- junction between ZnS$_{0.125}$Te$_{0.875}$ and MgS$_{0.25}$Se$_{0.4375}$Te$_{0.3125}$ on a (110) InP substrate: ML-HSE06 with spin–orbit coupling (remark: this method failed a lab check) valence band offset (ZnS$_{0.125}$Te$_{0.875}$ relative to MgS$_{0.25}$Se$_{0.4375}$Te$_{0.3125}$) 1.06 eV
- AlAs0.875Sb0.125/GaAs0.625P0.375 on Al0.4375Ga0.5625As(001): ML-HSE06 with spin–orbit coupling (remark: this method failed a lab check) valence band offset (AlAs$_{0.875}$Sb$_{0.125}$ relative to GaAs$_{0.625}$P$_{0.375}$) -0.19 eV
- junction between In$_{0.125}$Ga$_{0.875}$Sb and In$_{0.25}$Al$_{0.75}$As$_{0.75}$Sb$_{0.25}$ on a (001) In$_{0.375}$Al$_{0.625}$Sb substrate: ML-HSE06 with spin–orbit coupling (remark: this method failed a lab check) valence band offset (In$_{0.125}$Ga$_{0.875}$Sb relative to In$_{0.25}$Al$_{0.75}$As$_{0.75}$Sb$_{0.25}$) 0.46 eV
- junction between germanium and AlAs$_{0.375}$P$_{0.625}$ on a (110) In$_{0.3125}$Al$_{0.25}$Ga$_{0.4375}$As substrate: ML-HSE06 with spin–orbit coupling (remark: this method failed a lab check) valence band offset (Ge relative to AlAs$_{0.375}$P$_{0.625}$) 1.35 eV